Estimates, from a fitted model

# ML-estimated Debye temperature [K]; ML-estimated formation enthalpy [eV/atom]
MgCo2P2 (I4/mmm) 462 -0.63
BrHfNbSZr 264 -1.22
Li0.21Ag0.09TaS2 254 -1.19
SmHC3O6 350 -1.83
Ba0.92Ni4Sb8.25Ge3.75 277 -0.29
Ni0.3Au0.7 212 0.03
Yb0.08Er0.92 169 -0.05
Nb0.8Zr0.2 237 -0.05
CaPb3Ir4O12 307 -1.27
In1.73Bi0.27Mn 209 -0.08
MnAlBO4 734 -2.87
La2In0.2Ga0.8CuSe5 240 -1.50
HfGa4Ta2 348 -0.40
LiFe4Sb12 (Im-3) 296 -0.12
Co0.85Ge4P4Pd0.15 444 -0.22
NaCdCl3 204 -1.65